Estimated by a model fitted to DFT

LiPd(10-10)/protactinium(101) junction by ML-r2SCAN+rVV10 -> W_sep 4.3 J/m²
YPo(100)/molybdenum(100) junction by ML-r2SCAN+rVV10 -> W_sep 2.6 J/m²
CoPt(100)/strontium cyanamide (11-20) junction by ML-r2SCAN+rVV10 (remark: this method failed a lab check: work of separation) -> W_sep 1 J/m²
arsenic pentoxide (101)/manganese(II) fluoride (100) junction by ML-r2SCAN+rVV10 -> W_sep 0.5 J/m²
MgAg(110)/calcium telluride (100) junction by ML-r2SCAN+rVV10 (remark: this method failed a lab check: work of separation) -> W_sep 0.6 J/m²
I-42m Cu2CdSnS4(001) on Cmc21 K2Se3(010) by ML-r2SCAN+rVV10 -> W_sep 0.5 J/m²
Co2FeAl(100)/Bi2Al4O9(001) junction by ML-r2SCAN+rVV10 (remark: this method failed a lab check: work of separation) -> W_sep 1 J/m²
Cmmm Ta5B6(010) on P63/mmc Ti2AlC(0001) by ML-r2SCAN+rVV10 -> W_sep 5.7 J/m²
titanium disilicide (010) [Cmcm]/scandium niobate (010) junction by ML-r2SCAN+rVV10 (remark: this method failed a lab check: work of separation) -> W_sep 2.1 J/m²
Ti2GaN(0001)/bismuth oxyiodide (001) junction by ML-r2SCAN+rVV10 (remark: this method failed a lab check: work of separation) -> W_sep 1 J/m²
Pm-3m BaSnO3(110) on R-3m SrZrN2(10-14) by ML-r2SCAN+rVV10 -> W_sep 1.5 J/m²
P4/nmm BaHCl(001) on F-43m ZnTe(100) by ML-r2SCAN+rVV10 -> W_sep 0.4 J/m²
titanium nitride (100)/bismuth oxychloride (001) junction by ML-r2SCAN+rVV10 (remark: this method failed a lab check: work of separation) -> W_sep 0.6 J/m²
ruthenium(10-11)/iron monostannide (0001) junction by ML-r2SCAN+rVV10 -> W_sep 4.8 J/m²
film of iridium(111) on divanadium carbide (110) (ζ-Fe2N type) by ML-r2SCAN+rVV10 (remark: this method has passed no lab check, and failed one on pairs that react) -> W_sep 5.3 J/m²
manganese aluminum (201)/terbium arsenide (100) junction by ML-r2SCAN+rVV10 -> W_sep 2 J/m²
TiW(100) [bcc (100)]/arsenic(0001) junction by ML-r2SCAN+rVV10 -> W_sep 2.8 J/m²
P-3m1 Ta2C(0001) on Pm-3m Ca3SnO(110) by ML-r2SCAN+rVV10 (remark: this method failed a lab check: work of separation) -> W_sep 1.4 J/m²
SrZn2P2(0001)/RbSmS2(0001) junction by ML-r2SCAN+rVV10 -> W_sep 0.3 J/m²
yttrium sesquicarbide (100)/TbZn(100) junction by ML-r2SCAN+rVV10 -> W_sep 2.8 J/m²
Nb3Si2(110)/PtCoO2(0001) junction by ML-r2SCAN+rVV10 -> W_sep 6.9 J/m²
Pnma NiGe(011) on Cmc21 Cs2Se3(110) by ML-r2SCAN+rVV10 (remark: this method failed a lab check: work of separation) -> W_sep 0.6 J/m²
ditantalum boride (101)/dinickel germanide (100) junction by ML-r2SCAN+rVV10 -> W_sep 4.7 J/m²
ditantalum boride (211)/TiAlN2(001) [rock salt (100)] junction by ML-r2SCAN+rVV10 -> W_sep 2.9 J/m²